# Neural-network predictions for known or invented materials (not simulated directly)

Calculations on Mg on Al's site in GaAl7N8 (space group Cm) with ML-r2SCAN with HSE06 band edges (remark: further charges may be stable) yield a trap level Et − Ev (0/1−) of 0.95 eV. Calculations on a native O interstitial (O_i) in Sb2SiO5 (space group Pnma) with ML-r2SCAN with HSE06 band edges (remark: further charges may be stable) yield a trap level Et − Ev (0/1−) of 1.53 eV. Calculations on Ni incorporated on the In sublattice (NiIn) in InAlTe3 (space group Cc) with ML-HSE (remark: further charges may be stable) yield a trap level Et − Ev (0/1−) of 0.08 eV. Calculations on Ti incorporated on the Ta sublattice (TiTa) in titanite-type CaAlTaO5 with ML-HSE (remark: further charges may be stable) yield a trap level Et − Ev (0/1−) of 1.09 eV. With ML-r2SCAN with HSE06 band edges, we obtain for the Li vacancy (VLi) in Li2CN2 (space group I4/mmm) (remark: further charges may be stable) a trap level Et − Ev (0/1−) of 1.29 eV. With ML-HSE, we obtain for Al on Sr's site in SrLi2CaMg2BiSb3 (space group P21/m) (remark: further charges may be stable) a trap level Et − Ev (0/1−) of 0.37 eV. With ML-r2SCAN with HSE06 band edges, we obtain for Be on B's site in LiGeBO4 (space group I-4) (remark: further charges may be stable) a trap level Et − Ev (0/1−) of 1.95 eV. Calculations on Sr vacancy in Ba2Sr3O5 (space group C2/m) with ML-DD-RSH-CAM (remark: further charges may be stable) yield a trap level Et − Ev (0/1−) of 1.60 eV. Calculations on the vanadium vacancy (Vac_V) in Ni3VSe4 (space group P-43m) with ML-r2SCAN with HSE06 band edges (remark: further charges may be stable) yield a trap level Et − Ev (0/1−) of 0.79 eV. With ML-r2SCAN with HSE06 band edges, we obtain for interstitial O in Sr3Y4O9 (space group R-3m) (remark: further charges may be stable) a trap level Et − Ev (0/1−) of 2.07 eV. With ML-r2SCAN with HSE06 band edges, we obtain for Br incorporated on the S sublattice (BrS) in AgGaGeS4 (space group I-4) (remark: further charges may be stable) a trap level Et − Ev (0/1−) of 2.04 eV. Calculations on N incorporated on the S sublattice (NS) in CuBS2 (space group I-42d) with ML-r2SCAN with HSE06 band edges (remark: further charges may be stable) yield a trap level Et − Ev (0/1−) of 0.37 eV. With ML-r2SCAN+rVV10 with HSE06 band edges, we obtain for a Ba antisite on the Te site (BaTe) in MgBa4Te5 (space group R3m) (remark: further charges may be stable) a trap level Et − Ev (0/1−) of 2.28 eV. With ML-HSE, we obtain for N incorporated on the S sublattice (NS) in RhSnS (space group P2_1/c) (remark: further charges may be stable) a trap level Et − Ev (0/1−) of 0.13 eV. With ML-HSE, we obtain for Nb on W's site in Hg2WO4 (space group P-1) (remark: further charges may be stable) a trap level Et − Ev (0/1−) of 0.37 eV. Calculations on N incorporated on the S sublattice (NS) in SnS (space group Pnma) with ML-r2SCAN+rVV10 with HSE06 band edges (remark: further charges may be stable) yield a trap level Et − Ev (0/1−) of 0.02 eV. With ML-r2SCAN with HSE06 band edges, we obtain for Cu vacancy in Cu2FeGeS4 (space group I-4) (remark: further charges may be stable) a trap level Et − Ev (0/1−) of 0.15 eV. Calculations on Mg on La's site in La4Nd2Te3O6 (space group I4/mmm) with ML-r2SCAN with HSE06 band edges (remark: further charges may be stable; 4f levels left out) yield a trap level Et − Ev (0/1−) of 0.02 eV. Calculations on N on O's site in Ge(SeO3)2 (space group P21/c) with ML-HSE (remark: further charges may be stable) yield a trap level Et − Ev (0/1−) of 2.53 eV. Calculations on the C vacancy (VC) in SnGeC6O16 (space group C2/c) with ML-HSE (remark: further charges may be stable) yield a trap level Et − Ev (0/1−) of 3.02 eV. Calculations on Sr incorporated on the Ag sublattice (SrAg) in Ag2SeO4 (space group I-42m) with ML-DD-RSH-CAM (remark: further charges may be stable) yield a trap level Et − Ev (0/1−) of 3.50 eV. Calculations on C incorporated on the O sublattice (CO) in SiO2 (space group P3_221) with ML-r2SCAN with HSE06 band edges (remark: further charges may be stable) yield a trap level Et − Ev (0/1−) of 5.10 eV. Calculations on Zn incorporated on the Te sublattice (ZnTe) in BaCuScTe2Se (space group Cmcm) with ML-HSE (remark: further charges may be stable) yield a trap level Et − Ev (0/1−) of 0.97 eV. With ML-r2SCAN with HSE06 band edges, we obtain for Cu incorporated on the Cd sublattice (CuCd) in ordered CdTe0.5S0.5 (space group Cm) (remark: further charges may be stable) a trap level Et − Ev (0/1−) of 0.50 eV. With ML-HSE, we obtain for Nb on Cd's site in Cu2CdSiSe2S2 (space group Fmm2) (remark: further charges may be stable) a trap level Et − Ev (0/1−) of 1.98 eV. With ML-r2SCAN+rVV10 with HSE06 band edges, we obtain for F incorporated on the Se sublattice (FSe) in orthorhombic LiInSe2 (remark: further charges may be stable) a trap level Et − Ev (0/1−) of 1.68 eV. With ML-r2SCAN with HSE06 band edges, we obtain for Si incorporated on the vanadium sublattice (Si_V) in Bi4V2O11 (space group P-1) (remark: further charges may be stable) a trap level Et − Ev (0/1−) of 0.69 eV. With ML-DD-RSH-CAM, we obtain for the Se vacancy (VSe) in Cu2B2SeS3 (space group C2) (remark: further charges may be stable) a trap level Et − Ev (0/1−) of 1.55 eV. Calculations on K incorporated on the Ba sublattice (KBa) in BaZnP2O7 (space group P-1) with ML-r2SCAN with HSE06 band edges (remark: further charges may be stable) yield a trap level Et − Ev (0/1−) of 1.48 eV. With ML-HSE, we obtain for Zn incorporated on the Sc sublattice (Zn_Sc) in Sr2VScO6 (space group P2_1/c) (remark: further charges may be stable) a trap level Et − Ev (0/1−) of 0.55 eV. Calculations on S incorporated on the F sublattice (SF) in Cs3ScF6 (space group P4/mnc) with ML-r2SCAN+rVV10 with HSE06 band edges (remark: further charges may be stable) yield a trap level Et − Ev (0/1−) of 4.49 eV. Calculations on In incorporated on the Si sublattice (InSi) in ZnSiAsP (space group Cc) with ML-HSE (remark: further charges may be stable) yield a trap level Et − Ev (0/1−) of 0.02 eV.